Estimated by a model fitted to DFT

## 4H-SiC, Mg_Si-Te_Si complex
ML-estimated HSE06 results
binding energy (positive if they attract) (between neutral defects): 4.62 eV

## Al2O3 [R-3c], W migration by the interstitial mechanism, corundum, charge +6
ML-r2SCAN results
migration barrier: 5.02 eV

## HfZrO4 [Pc], Mn on Hf's site next to Y on Zr's site, an ordered alloy
ML-estimated HSE06 results
neutral-state association energy: 0.73 eV

## monoclinic HfO2, Si substituting for Hf next to an extra, interstitial Li atom
surrogate HSE06 results
binding energy of the pair in charge state 0: 1.08 eV